A fitted model's guesses for real and hypothetical materials (not calculations)

When non-crystalline Si-La-Zr-Ti-O (cation ratio Si:La:Zr:Ti = 48:25:17:10) is calculated with ML-r2SCAN with HSE06's shift (remark: a learned potential made the glass; this method failed a lab check), the estimated band gap energy by the Tauc method is 4.75 eV.
We ran ML-r2SCAN+D3 on amorphous Ge34As13Si20Se33 (remark: a learned potential made the glass) and found that its energy of formation per atom is -0.07 eV atom⁻¹.